| formula | symmetry | functional | result |
|---|---|---|---|
| Rb2Ir(IO3)6 | R-3, No. 148 | ML-DFT (r2SCAN) | density 5.32 g/cm³ |
| Rb6Si10O23 | Amm2 | ML-DFT (r2SCAN) | Poisson ratio 0.215 |
| Ge7Te10 | R-3m | ML-r2SCAN+rVV10 | absorption of a small sphere in water (400 to 700 nm) 9.4 μm²/μm³ |
| KFeI3 | Pnma, No. 62 | ML-r2SCAN+U+rVV10 | minimum lattice thermal conductivity 0.295 W/(m K) |